{"formula": "monoclinic Ag3Rh(AsO4)2", "sg": "C2/m", "xc": "ML-r²SCAN", "valence-band separation Ev1 − Ev2 [eV]": 0.150}
{"formula": "orthorhombic Hg2SiS4", "sg": "Fddd", "xc": "ML-r2SCAN+rVV10", "valence-band separation Ev1 − Ev2 [eV]": 0.023}
{"formula": "monoclinic Sr2CaNb3AlIn2O15", "sg": "C2/m", "xc": "ML-r²SCAN", "valence-band separation Ev1 − Ev2 [eV]": 0.002}
{"formula": "YBO2Te", "sg": "P21/m", "xc": "ML-r²SCAN", "valence-band separation Ev1 − Ev2 [eV]": 0.546}